These calculated values have been blurred a little, so none is exact.

With exchange and correlation described by approximate r2SCAN+rVV10 with HSE06 band edges, the hole Schottky barrier for a cubic Ir(110)/cubic GaP(110) Schottky contact (remark: this method failed a lab check: a barrier's change between two metals on one substrate) is 1.20 eV.
The approximate DFT-r2SCAN result for the minimum segregation energy of Pd with Hf in solid solution (900 K) is about 0.09 eV.
For the (Al_Ga + O_i) complex in β-Ga2O3, the approximate PBE0 E_bind ((Al_Ga–O_i)^+ from Al_Ga^0 + O_i^+, energy cost of separating the pair) is about 0.01 eV.
With exchange and correlation described by approximate DFT-r2SCAN, the migration barrier for 3D percolation for Se migration by the vacancy mechanism in AlAs (F-43m, zinc-blende, on As's site, paired with a vacancy of As, charge +2) (remark: The guest and the vacancy have formal charges of one sign, so they may repel, and be kept together only by the definition) is 2.2 eV.
We report the approximate r2SCAN (VASP, relaxed, force limit: 0.01) change in electron barrier height (ΔΦB,n) for B for Ge in the film (site 3, with 4 Ti and 3 Si as neighbours) at a contact of amorphous Ti0.50(Si,Ge)0.50 on Si0.5Ge0.5, wide sample 3 as about -0.14 eV.
If you need the unrelaxed work of adhesion for the Al(111)/monolayer HfSe2 contact, approximate r2SCAN+rVV10 gives 0.4 J m-2.
For CaTi/SiO2 (remark: a learned potential made the glass), we find the approximate DFT-r2SCAN unrelaxed W_sep to be 2.04 J m-2.
The approximate r2SCAN+rVV10 with HSE06 band edges prediction for the valence band discontinuity ΔEv (positive if higher in MoTeSe) of a vertical MoSTe/MoTeSe heterostructure of monolayers (remark: this method failed a lab check: barrier for holes) is about -1.11 eV.
The diffusion barrier in the (0 1 0) plane (upper limit) obtained with approximate DFT-r2SCAN for migration of the Al interstitial in orthorhombic Si2N2O (singly positive) is 3.2 eV.
